KH(100) (Fm3̄m)/Cu(111) (Fm3̄m) stack, coincidence cell 3 | ML-r2SCAN+rVV10 (remark: this method failed a lab check) | work of separation: 1.0 J m⁻²
crystalline Zr3WN4 on amorphous Al2O3 | ML-r2SCAN (remark: a learned potential made the glass) | unrelaxed W_ad: 1.2 J m⁻²
Hf₂RhMg in P2₁/m, (001) surface plane | ML-r2SCAN | electron work function: 3.5 eV
HgIn₄Te₃ in I4̄2m | ML-r2SCAN+rVV10 | G: 8 GPa
Cd₀.₉₃₇₅Mg₀.₀₆₂₅S₀.₈₇₅Te₀.₁₂₅/Zn₀.₁₈₇₅Cd₀.₈₁₂₅S₀.₃₇₅Se₀.₆₂₅ heterostructure, (001) orientation, at the in-plane lattice constant of ZnS₀.₁₂₅Te₀.₈₇₅ | ML-HSE06 + spin-orbit coupling (remark: this method failed a lab check) | E_v(first layer) - E_v(second layer): 0.0 eV
Ga2WMoO8 in C2/m | ML-HSE06 | predicted energy gap: 1.5 eV
AgAu₄Bi in P6/mmm | ML-r2SCAN | ω_p: 6.2 eV
glassy Si₀.₅B₀.₄₃Ba₀.₀₇O₁.₇₁₅ | ML-r2SCAN+rVV10 (remark: a learned potential made the glass) | elastic modulus (E): 42 GPa